Surrogate-model predictions

Formula & Theory & Remark & Interface separation energy [J/m²] \\
\hline
cubic CoSi$_{2}$(110)/hexagonal BaAgP(10$\bar{1}$0) junction & surrogate r²SCAN+rVV10 & this method failed a lab check: work of separation & 1.33 \\